{"formula": "Zn2SnAs2Te", "sg": "P3m1", "case": "(11-20) surface", "xc": "ML-r²SCAN+rVV10", "work function [eV]": 4.88}
{"formula": "LiPaSnS4", "sg": "P3m1", "xc": "ML-r²SCAN and r²SCAN+rVV10", "static permittivity": 25.0}
{"formula": "NaThTe2", "sg": "R-3m", "xc": "ML-r²SCAN+rVV10", "shear modulus [GPa]": 18.8}
{"formula": "LiMnZrF6", "sg": "P321", "xc": "ML-r²SCAN+U", "bulk modulus [GPa]": 76}
{"formula": "crystalline Pt3HfN4 on amorphous ZrO2 with 4.5 O/nm² between them", "xc": "ML-r²SCAN", "remark": "a learned potential made the glass; this method failed a lab check", "effective work function [eV]": 4.84}
{"formula": "Hf18F20Sn4O4", "sg": "P1", "xc": "ML-HSE06", "estimated band gap [eV]": 0.33}
{"formula": "Ga2AsP", "sg": "R3m", "case": "Fe_Ga", "xc": "ML-HSE06", "remark": "further charges may be stable", "transition level above valence band (+1/0) [eV]": 0.01}
{"formula": "Cs3SbS4", "sg": "C2", "case": "(100) surface", "xc": "ML-r²SCAN+rVV10", "ionization energy [eV]": 4.62}
{"formula": "NaBiPd2F8", "sg": "I422", "case": "F_i", "xc": "ML-r²SCAN with HSE06 band edges", "remark": "further charges may be stable", "transition level above valence band (+1/0) [eV]": 0.56}
{"formula": "monolayer PtSe2 supported on TiSe2", "xc": "ML-r²SCAN+rVV10", "unrelaxed work of separation [J/m²]": 0.28}
{"formula": "Ti(IO3)4", "sg": "P-1", "xc": "ML-r²SCAN", "mean lattice thermal conductivity with one isotope of each element at 300 K by the Boltzmann equation in r2SCAN [W/(m K)]": 1.59}
{"formula": "Mo2N on N-terminated diamond(110)", "xc": "ML-r²SCAN", "interface energy [J/m²]": 4.73}